A fitted model's guesses for possibly hypothetical materials (not simulated directly).

Formula; Symmetry; System; Theory; Formation energy [eV]
Ag2In2TeSe3; C2; neutral vacant silver site, Ag-rich; ML-r²SCAN+rVV10; 0.6